Surrogate-model predictions

We ran ML-estimated HSE06 on mobile interstitial Be, q = +2 in GeO2 (P42/mnm) (rutile) and found that its energy barrier for diffusion (excluding formation) is 0.71 eV.

We ran ML-predicted HSE06 on Lu_Si bound to a nearest-neighbour Si vacancy in the +3 charge state in SiC (3C) and found that its energy barrier for diffusion (excluding formation) is 5.98 eV.

We ran estimated r2SCAN on the W interstitial with charge 0 in ZnSe (zinc-blende) and found that its migration barrier is 1.1 eV.

When the interstitial Y atom [+3] in GaP (F-43m) (zinc-blende) is calculated with surrogate r2SCAN, the migration barrier is 1.7 eV.